Machine-learning estimates, not calculations

estimated HSE06 run on diamond-cubic germanium in Fd-3m, No. 227, pair made of a substitutional vanadium impurity and a substitutional Sb impurity finished: association energy (positive means attraction) for neutral pair from neutral constituents = 1.34 eV
estimated HSE06 run on c-BN, In_B-Ta_B pair finished: binding energy (positive if they attract) (In_B(0) + Ta_B(-1) → In_B–Ta_B(-1)) = 0.66 eV